Surrogate-model predictions

1. monoclinic ZrO2, nearest-neighbour configuration of Sr at a site normally held by Zr and an interstitial O atom: ML-predicted HSE06 (remark: shallow levels aren't counted) distance of the -2/-4 level below the conduction band 2.35 eV
2. zinc-blende InP [F-43m], F interstitial beside Ba replacing an In atom: estimated HSE06 (remark: shallow levels aren't counted) location of ε(+1/0) above the valence band edge 0.07 eV
3. zinc-blende GaAs [F-43m], B on Ga's site next to Ta on Ga's site: ML-predicted HSE06 (remark: shallow levels aren't counted) transition level for +2/+1 relative to the VBM 0.57 eV
4. 2H-WS2 [P63/mmc], Nb on W's site next to Zn on W's site: surrogate HSE06 binding energy (positive if they attract) (Nb_W(-1) + Zn_W(-2) → Nb_W–Zn_W(-3)) -1.05 eV
5. α-Al2O3, first-neighbour pair formed by Mg at a site normally held by Al and an interstitial Ni atom: ML-estimated HSE06 binding energy (positive if they attract) (Mg_Al(-1) + Ni_i(+3) → Mg_Al–Ni_i(+2)) 1.71 eV
6. litharge-type SnO, C in interstitial configuration in the 0 charge state: estimated HSE06 migration barrier 1.3 eV
7. bixbyite In2O3, H_i defect next to an extra H atom between lattice sites: estimated HSE06 E_B (neutral) -0.28 eV
8. rock-salt MgO, zirconium at a magnesium site paired with substitutional zirconium on the magnesium sublattice: ML-predicted HSE06 (remark: shallow levels aren't counted) thermodynamic charge transition level (+3/+2) from the valence band 3.95 eV
9. 3C-SiC, complex of a P_Si substitution and an extra, interstitial chromium atom: surrogate HSE06 energy gain upon P_Si(+1) + Cr_i(0) → P_Si–Cr_i(+1) 0.33 eV
10. monoclinic HfO2, Mg_Hf substitution beside Lu at a Hf site: ML-predicted HSE06 binding energy associated with Lu_Hf(0) + Mg_Hf(+1) → Lu_Hf–Mg_Hf(+1) 0.76 eV
11. ZnTe [F-43m], Zr migration by the vacancy mechanism, zinc-blende, on Zn's site, paired with a vacancy of Zn, charge 0: surrogate r2SCAN diffusion barrier 1.46 eV
12. Si-I, Ag_Si substitution paired with a V_Si vacancy: ML-estimated HSE06 binding energy (positive if they attract) (Ag_Si(0) + v_Si(0) → Ag_Si–v_Si(0)) 3.02 eV
13. 2H-MoS2 [P63/mmc], Sc_Mo-Si_Mo complex: surrogate HSE06 energy gain upon Sc_Mo(-1) + Si_Mo(-1) → Sc_Mo–Si_Mo(-2) 0.19 eV
14. wurtzite AlN, extra Cl atom between lattice sites and an interstitial Cl atom side by side: ML-predicted HSE06 binding energy (positive if they attract) (Cl_i(+1) + Cl_i(+1) → Cl_i–Cl_i(+2)) 0.22 eV
15. HfZrO4, diffusing Al interstitials in the +1 charge state, ordered ferroelectric: ML-predicted r2SCAN activation energy for migration 2.08 eV
16. quartz-type GeO2, Al on Ge's site next to Si on O's site: estimated HSE06 fixed-charge binding energy (q = +3) 4.19 eV
17. β-Si3N4, Nb_Si substitutional defect directly beside a single P atom replacing Si: ML-estimated HSE06 defect-pair binding energy for Nb_Si(0) + P_Si(+1) → Nb_Si–P_Si(+1) 0.39 eV
18. rutile (TiO2), first-neighbour pair formed by Cu occupying one Ti site and Nb at a site normally held by Ti: ML-estimated HSE06 binding energy (positive if they attract) (Cu_Ti(0) + Nb_Ti(+1) → Cu_Ti–Nb_Ti(+1)) 0.14 eV
19. ZrSiO4 [I41/amd], interstitial Sn diffusion, zircon-type, charge +4: ML-predicted r2SCAN diffusion barrier 1.21 eV
20. tetragonal SrTiO3 [I4/mcm], Te in place of one O atom paired with a F interstitial: estimated HSE06 (remark: shallow levels aren't counted) CBM-referenced depth of ε(+3/+1) 2.29 eV
21. SiGe [F-43m], Fe migration by the interstitial mechanism, ordered zinc-blende, charge +2: ML-estimated r2SCAN rate-limiting migration barrier 0.73 eV
22. C, Ni interstitial carrying total charge +1, diamond-cubic: ML-r2SCAN energy barrier for diffusion (excluding formation) 0.43 eV
23. zinc-blende AlAs, Nb_Al substitution beside fluorine substituting for arsenic: ML-estimated HSE06 (remark: shallow levels aren't counted) transition level above valence band (+3/+2) 0.02 eV
24. bixbyite Y2O3, Cl on O's site next to Ga on O's site: surrogate HSE06 binding energy (attraction positive) for Cl_O(+1) + Ga_O(+1) → Cl_O–Ga_O(+2) 0.47 eV
25. gallium(III) nitride, C-for-Ga substitution neighboring the vanadium interstitial: ML-predicted hybrid DFT (HSE06) pair binding energy (neutral pair from neutral constituents, positive if bound) 2.49 eV
26. ZnS [F-43m], F on interstitial sites with charge -1, zinc-blende: ML-predicted r2SCAN hopping barrier for long-range diffusion 1.24 eV
27. beta-Ga2O3, C_Ga-Mg_Ga pair: estimated HSE06 binding energy for C_Ga(+1) + Mg_Ga(-1) → C_Ga–Mg_Ga(0) 0.7 eV
28. Ge-I, C on Ge's site next to interstitial Cu: ML-HSE06 neutral binding energy 0.03 eV
29. orthorhombic Si2N2O, nearest-neighbour configuration of one O atom in place of a host N atom and As occupying one N site: ML-predicted HSE06 pair binding energy at total charge +1 0.33 eV
30. rutile SnO2 [P42/mnm], extra Cl atom between lattice sites adjacent to La occupying one Sn site: ML-estimated HSE06 binding energy of the 0 complex 0.91 eV
31. h-BN, extra, interstitial C atom beside Ba substituting for B: ML-predicted HSE06 Fermi-level-dependent binding energy at mid-gap 2.16 eV
32. TiSi2 [Fddd], Sc_Ti–V_Ti complex, C54: surrogate r2SCAN rate-limiting migration barrier 4.08 eV